Compound; Symmetry; Method; Im ε_inter at ħω = 0.75 eV
Hg4AsTe7; P-3m1, no. 164; ML-r²SCAN+rVV10; 34.0